Machine-learning estimates, not calculations

We ran ML-predicted HSE on vanadium (V, which isn't a vacancy) on Si's site next to interstitial Na in 4H-SiC (P63mc) (remark: shallow levels aren't counted) and found that its (+/2+) charge transition level above the VBM is 0.64 eV.
We ran ML-predicted HSE on a defect pair of Se at the O position and N at the O position in monoclinic ZrO2 (P21/c) (remark: shallow levels aren't counted) and found that its (+/3+) charge transition level above the VBM is 1.69 eV.
When B on Al's site next to Sn on Al's site in alpha-Al2O3 (R-3c) is calculated with surrogate HSE (remark: shallow levels aren't counted), the (−/+) charge transition level above the VBM is 5.53 eV.
When a defect pair of Li at the Hf position and As at the Hf position in o-HfO2 (Pca21) is calculated with ML-estimated HSE (remark: shallow levels aren't counted), the (2−/0) charge transition level above the VBM is 1.59 eV.